Formula & Theory & Remark & Energy of formation [eV atom⁻¹] \\
\hline
a-Si$_{0.65}$Al$_{0.32}$Ti$_{0.03}$O$_{1.84}$ & ML-DFT (r2SCAN) & a learned potential made the glass & -2.97 \\
a-Al$_{0.36}$La$_{0.37}$Ta$_{0.15}$Si$_{0.12}$O$_{1.71}$ & ML-DFT (r2SCAN) & a learned potential made the glass & -3.36 \\
a-Si$_{0.59}$Y$_{0.24}$Sc$_{0.17}$O$_{1.79}$ & ML-DFT (r2SCAN) & a learned potential made the glass & -3.25 \\
amorphous Si41Ti32Y27 oxynitride with 7% N & ML-DFT (r2SCAN) & a learned potential made the glass & -3.07 \\
amorphous Si87Mg9Y4 oxynitride with 8% N & ML-DFT (r2SCAN) & a learned potential made the glass & -2.76 \\
amorphous Ge27Sb6Te33S34 & ML-r2SCAN+D3 & a learned potential made the glass & -0.11 \\
a-Se$_{0.42}$Te$_{0.28}$Ga$_{0.17}$Ge$_{0.13}$ & ML-r2SCAN+D3 & a learned potential made the glass & -0.24 \\
a-Se$_{0.56}$Sb$_{0.35}$As$_{0.09}$ & ML-r2SCAN+D3 & a learned potential made the glass & -0.15 \\
a-Se$_{0.71}$As$_{0.16}$Ga$_{0.13}$ & ML-r2SCAN+D3 & a learned potential made the glass & -0.15 \\
amorphous Sb66Al24Sr10 oxide & ML-DFT (r2SCAN) & a learned potential made the glass & -2.22 \\
amorphous Sr35Ta34Ti31 oxide & ML-DFT (r2SCAN) & a learned potential made the glass & -3.07 \\
a-Si$_{0.68}$Sc$_{0.32}$O$_{1.84}$ & ML-DFT (r2SCAN) & a learned potential made the glass & -3.12 \\
amorphous silicon lanthanum oxynitride (Si$_{0.66}$La$_{0.34}$O$_{1.135}$N$_{0.463}$) & ML-DFT (r2SCAN) & a learned potential made the glass & -2.63 \\
amorphous silicon aluminum oxynitride (Si$_{0.82}$Al$_{0.18}$O$_{1.637}$N$_{0.182}$) & ML-DFT (r2SCAN) & a learned potential made the glass & -2.71 \\
amorphous Ge21Ga4As7Se68 & ML-r2SCAN+D3 & a learned potential made the glass & -0.17 \\
amorphous silicon lanthanum aluminum oxynitride (Si$_{0.49}$La$_{0.46}$Al$_{0.05}$O$_{1.205}$N$_{0.36}$) & ML-DFT (r2SCAN) & a learned potential made the glass & -2.88 \\
a-S$_{0.74}$Ge$_{0.19}$Se$_{0.07}$ & ML-r2SCAN+D3 & a learned potential made the glass & -0.12 \\
a-Si$_{0.78}$Al$_{0.22}$O$_{x}$ & ML-DFT (r2SCAN) & a learned potential made the glass & -2.93 \\
amorphous S oxide & ML-DFT (r2SCAN) & a learned potential made the glass & -1.95 \\
amorphous Si52Y31Al17 oxide & ML-DFT (r2SCAN) & a learned potential made the glass & -3.23 \\
amorphous Al78Sb18Ti4 oxide & ML-DFT (r2SCAN) & a learned potential made the glass & -2.85 \\
amorphous scandium germanium tantalum oxynitride (Sc$_{0.57}$Ge$_{0.24}$Ta$_{0.19}$O$_{0.924}$N$_{0.591}$) & ML-DFT (r2SCAN) & a learned potential made the glass & -2.30 \\
a-Al$_{0.38}$Sc$_{0.38}$Si$_{0.15}$Ti$_{0.09}$O$_{1.62}$ & ML-DFT (r2SCAN) & a learned potential made the glass & -3.29 \\
amorphous silicon aluminum yttrium oxynitride (Si$_{0.65}$Al$_{0.28}$Y$_{0.07}$O$_{1.05}$N$_{0.517}$) & ML-DFT (r2SCAN) & a learned potential made the glass & -2.33 \\